Estimated by a model fitted to DFT

ML-predicted HSE06 gives La on Zr's site next to S on O's site in Hf0.5Zr0.5O2 in hafnia's polar orthorhombic form, with Hf and Zr in alternate (001) planes a binding energy of the complex formed via La_Zr(+1) + S_O(+6) → La_Zr–S_O(+7) of 1.41 eV.
ML-predicted HSE06 predicts that silver replacing a titanium atom next to a nickel interstitial in anatase TiO2 (remark: shallow levels aren't counted) has a transition level above valence band (+1/-1) of 1.49 eV.
ML-estimated HSE06 gives interstitial He [+2] in SiC (4H) a diffusion barrier of 2.16 eV.
ML-estimated HSE06 predicts that the 1NN complex of the La-on-Ga substitution with substitutional Sr on the Ga site in monoclinic Ga2O3 has a binding energy (positive if they attract) (La_Ga(0) + Sr_Ga(0) → La_Ga–Sr_Ga(0)) of 0.3 eV.